Formula & Symmetry & Method & Result \\
\hline
NaPb$_4$Se$_5$ & #71 & ML-DFT (r2SCAN) & spectral width of the hyperbolic regime 0.001 eV \\
NaLi$_2$Mg$_3$Ag$_3$Te$_6$ & #8 & ML-r²SCAN+rVV10 & linear pressure coefficient of E$_g$ 78 meV/GPa \\